Surrogate-model predictions

Crystal & Functional & Remark & Result \\
\hline
LiH(100) [Fm-3m] on top of Cu2CdSiTe4(001) [I-42m] & surrogate r2SCAN+rVV10 & - & work per unit area to separate the interface into two free surfaces 0.6 J/m2 \\
CoGa3(111) [P4_2/mnm] on top of ZnGeO3(0001) [R-3] & surrogate r2SCAN+rVV10 & this method failed a lab check: work of separation & work per unit area to separate the interface into two free surfaces 1.3 J/m2 \\
In(101) on Y-ended YB2(0001) (aluminium diboride structure) & surrogate r2SCAN+rVV10 & this method has passed no lab check, and failed one on pairs that react & reversible work per unit area to separate the interface into two free surfaces 2.1 J/m2 \\
Ti2N(110) [P4_2/mnm] on top of HfO2(101) [P4_2/nmc] & surrogate r2SCAN+rVV10 & this method failed a lab check: work of separation & work per unit area to separate the interface into two free surfaces 2.4 J/m2 \\
P21/c MoO2(010) on P4/mmm FeNi(101) & surrogate r2SCAN+rVV10 & - & work per unit area to separate the interface into two free surfaces 2.3 J/m2 \\
Cmcm NaAlF4(010) on F-43m AlSb(110) & surrogate r2SCAN+rVV10 & - & work per unit area to separate the interface into two free surfaces 0.2 J/m2 \\
ZnO(10-10) [P6_3mc] on top of TeO3(01-12) [R-3c] & surrogate r2SCAN+rVV10 & - & work per unit area to separate the interface into two free surfaces 1.7 J/m2 \\
YSi(001) [Cmcm] on top of ThSe(100) [Fm-3m] & surrogate r2SCAN+rVV10 & - & work per unit area to separate the interface into two free surfaces 1.2 J/m2 \\